Crystal & Space group & Case & Method & Remark & Result \\
\hline
Sr$_3$OTe$_2$ & #62 & - & ML-r2SCAN+rVV10 & - & Poisson's coefficient ν 0.266 \\
BaCa$_2$S$_3$O$_9$ & #11 & T/K = 300 & ML-r2SCAN & - & c-axis lattice thermal conductivity 1.10 W/mK \\
Mg$_2$HfTiIr$_4$ intermetallic & #123 & - & ML-r2SCAN & - & formation energy with SOC -0.83 eV per atom \\
Ba$_2$Ca(OH)$_6$ & #14 & - & ML-r2SCAN & - & energy offset of the second conduction band from the first 0.58 eV \\
lanthanum ruthenium nickel boride (LaRuNiB$_2$) & #22 & - & ML-r2SCAN & - & reflectivity at 550 nm 49.4 % \\
YZn6Al & P4/mmm & - & ML-r2SCAN & - & width of the energy range where the principal components of Re ε differ in sign 0.000 eV \\
PrMgZn$_3$ intermetallic & #107 & - & ML-r2SCAN & - & vibrational contribution to the free energy at 600 K -189 meV/atom \\
Ni$_2$Si(001) on ZnAl$_2$S$_4$(100) & - & - & ML-r2SCAN+rVV10 with HSE06 band edges & this method failed a lab check & p-type Schottky barrier height 2.17 eV \\
Gd$_2$Ge$_2$O$_7$ & #92 & - & ML-r2SCAN and HSE06 & - & max. polar LO freq. 884 cm-1 \\
TiAg5Pd2 & I4/mmm & - & ML-r2SCAN & - & maximum plasma frequency 3.91 eV \\
MnRhGe & Ima2 & neutral Ge vacancy & ML-r2SCAN & - & ΔM$_{tot}$ per vacancy 1.205 μ_B \\
LiBiS2 & Fd-3m & interstitial H, in the growth that favours it most & ML-r2SCAN+rVV10 with HSE06 band edges & further charges may be stable & defect formation energy ΔH$_D$,q (q = +1, E$_F$ = E$_V$) 0.20 eV \\
Sr$_2$Si$_3$O$_8$ & #14 & - & ML-r2SCAN & - & κ$_{min}$ 1.16 W/mK \\
Ca$_2$Al$_5$Fe$_2$AgAu$_2$ & #148 & - & ML-r2SCAN & - & reflectivity at 633 nm 55.5 % \\
Ca$_8$Zr$_3$In$_2$Sn$_2$ intermetallic & #139 & - & ML-r2SCAN & - & reflectivity at 450 nm 45.2 % \\
cesium vanadium molybdenum nitride (CsV$_8$Mo$_4$N$_7$) & #123 & - & ML-r2SCAN & - & density of states at the Fermi level 0.433 per eV per atom \\